Rough figures, taken from calculations and perturbed at random

Task: estimate the approximate HSE06 result for a single Cl atom replacing O and Li occupying one Ga site side by side in β-Ga2O3.
Answer: fixed-charge binding energy for Cl_O(+1) + Li_Ga(-1) → Cl_O–Li_Ga(0) 1.74 eV

Q: What does approximate HSE06 give for the S_Ge-O_i pair in Ge-I?
A: The +2/+1 level, VBM-referenced is 0.38 eV.

Q: What does approximate HSE06 give for N on the O sublattice immediately neighbouring an empty O lattice site in hexagonal La2O3 (remark: a level of N_O–v_O may be missing)?
A: The neutral-state association energy is 2.3 eV.

Task: estimate the approximate HSE06 result for a vacancy of B next to interstitial H in zinc-blende BN.
Answer: energy of the -1/-2 transition above the valence band top 2.3 eV

Q: What does approximate HSE06 give for P on the S sublattice in the first coordination shell of the Cl_S substitutional defect in molybdenite (MoS2) (P63/mmc)?
A: The complex binding energy with E_F at mid-gap is 0.56 eV.

Task: estimate the approximate HSE06 result for Ti replacing an Al atom paired with a H_i interstitial in α-Al2O3.
Answer: transition level above valence band (+2/+1) 4.34 eV

Q: What does approximate r2SCAN give for Mo interstitial in charge state 0 in AlAs (F-43m) (zinc-blende) (remark: At the highest saddle the closed shell isn't the lowest electronic state; If the spin changes on the way, to 4 unpaired electrons, the barrier in r2SCAN could be as low as 2.25 eV; If the spin changes on the way, to 4 unpaired electrons, the barrier in HSE06 could be as low as 2.22 eV; If the spin changes on the way, to 2 unpaired electrons, the barrier in r2SCAN in the smaller cell could be as low as 2.72 eV)?
A: The migration barrier (in all three dimensions) is 2.95 eV.

Q: What does approximate HSE06 give for substitutional Mg on the Hf sublattice next to an extra, interstitial H atom in HfO2 (Pca21) (remark: the host may rearrange around Mg_Hf–H_i(+1))?
A: The ε(+1/-1) referenced to the valence band edge is 1.23 eV.

Q: What does approximate HSE06 give for the nearest-neighbour configuration of a vacancy on the O sublattice and a vacancy on the O sublattice in monoclinic ZrO2 (remark: at or just beyond a band edge in HSE06)?
A: The position of the -2/-3 level above the VBM is 5.01 eV.

Task: estimate the approximate HSE06 result for a single Al atom replacing Zn directly beside the Zn monovacancy in wurtzite ZnO (P63mc).
Answer: 0/-1 ionization level above the VBM 0.77 eV

Q: What does approximate HSE06 give for the Sc_Hf-W_Hf pair in Hf0.5Zr0.5O2 in hafnia's polar orthorhombic form, with Hf and Zr in alternate (001) planes?
A: The ε(+2/+1) above the valence band maximum is 0.45 eV.

Task: estimate the approximate HSE06 result for the nearest-neighbour configuration of Ge on the Al sublattice and the Y_Al substitutional defect in 2H-AlN (remark: the host may rearrange around Ge_Al–Y_Al(-1)).
Answer: +1/-1 level relative to the VBM 5.13 eV

Task: estimate the approximate HSE06 result for fluorine substituting for oxygen paired with a missing scandium atom in bixbyite Sc2O3 (remark: the host may rearrange around F_O–v_Sc(+1)).
Answer: transition level above valence band (+1/-2) 1.6 eV

Q: What does approximate HSE06 give for Te on the As site next to an extra, interstitial H atom in zinc-blende GaAs?
A: The transition level above valence band (+2/0) is 0.58 eV.

Task: estimate the approximate HSE06 result for B on Ga's site next to Mg on Ga's site in wurtzite GaN.
Answer: binding energy of the complex formed via B_Ga(0) + Mg_Ga(0) → B_Ga–Mg_Ga(0) 0.31 eV

Task: estimate the approximate r2SCAN result for interstitial C atoms, q = 0 in zinc-blende ZnTe.
Answer: migration energy (in all three dimensions) 0.8 eV